orthorhombic ZrGa5Sm3O14 (Cccm) by ML-hybrid DFT (HSE06) → birefringence δ 0.030
cubic PuUK2O6 (Fm-3m) by ML-hybrid DFT (HSE06) → birefringence δ 0.011
orthorhombic Sc2Sr2O5 (Pnna) by ML-r2SCAN, of the electrons alone, at long wavelengths → birefringence δ 0.029
orthorhombic Ga2GeO4 (Cccm) by ML-hybrid DFT (HSE06) → birefringence δ 0.079
triclinic Nb2MgBa6O17 (P1) by ML-hybrid DFT (HSE06) → birefringence δ 0.041
monoclinic ThGe2O6 (C2/m) by ML-HSE06, of the electrons alone, at long wavelengths → birefringence δ 0.042
monoclinic MnNa2P5O15 (P2_1/m) by ML-r2SCAN+U and HSE06 → birefringence δ 0.077
trigonal VSrSbO6 (P-31c) by ML-hybrid DFT (HSE06) → birefringence δ 0.384
triclinic GaInZnTe3O (P1) by ML-hybrid DFT (HSE06) → birefringence δ 0.265
monoclinic BeMg4Si10O25 (P2/c) by ML-r2SCAN, of the electrons alone, at long wavelengths → birefringence δ 0.019
triclinic MnSiO3 (P1) by ML-HSE06, on the structure from r2SCAN+U, of the electrons alone, at long wavelengths → birefringence δ 0.026
rhombohedral SnRaO3 (R-3m) by ML-DFT (r2SCAN) → birefringence δ 0.033